| Formula | Space group | Case | Theory | Remark | Result |
|---|---|---|---|---|---|
| PbSnO3/K0.5Na0.5NbO3, (001) orientation, at the in-plane lattice constant of NdScO3 | - | - | an ML model of a dielectric-dependent hybrid+SOC | this method failed a lab check | valence band offset E_v(PbSnO3) − E_v(K0.5Na0.5NbO3) 0.37 eV |
| amorphous SiO2–HfO2 dielectric stack whose molybdenum oxide interlayer contains 10.9×10¹⁴ cations per square centimetre | - | - | ML-DFT (r2SCAN) | a learned potential made the glass; this method failed a lab check; the HfO2 is largely crystalline | ΔV_T -0.245 V |
| Pr2Br5 | #11 | neutral v_{Pr}, at the Pr-rich extreme | ML-r2SCAN+rVV10 | - | ΔE_f 2.33 eV |
| KLiZnGeP4 | #82 | Mn_{Zn} | ML-hybrid DFT (HSE06) | further charges may be stable | (+1/0) donor level above the valence band 0.08 eV |